PmSmF6 [P321, No. 150] was studied in ML-r2SCAN, where its electron mass parallel to the c-axis equals 4 m0.